Machine-learning estimates for possibly hypothetical materials

compound	symmetry	system	method	remark	result
β-Al0.75In0.5Ga0.75O3/β-Ga2O3 on β-In2O3(−201)	-	-	an ML model of a dielectric-dependent hybrid+SOC	this method failed a lab check	valence band offset ΔEv (positive if lower in the second layer) 0.08 eV
trigonal InScPbBr6	P312	(11-22) face	ML-r2SCAN+rVV10	-	VBM depth below vacuum 6.23 eV
monoclinic scandium tantalate	C2/c	(010) face, from the bulk band edges	ML-HSE06	-	VBM depth below vacuum 8.88 eV
triclinic Ce3Fe5O17	P-1	-	ML-r2SCAN	-	predicted energy gap 0.31 eV